Properties predicted by machine learning for materials that may not exist (not calculations):

| Crystal | Method | Remark | Electron barrier [eV] |
|---|---|---|---|
| film of bcc Na(100) on orthorhombic Bi2GeO5(100) | ML-r2SCAN+rVV10 with HSE06 band edges | this method failed a lab check | 0.41 |
| P4/mmm MnPd(001) on Fd-3m Ge(100) | ML-r2SCAN+rVV10 with HSE06 band edges | this method failed a lab check | 0.63 |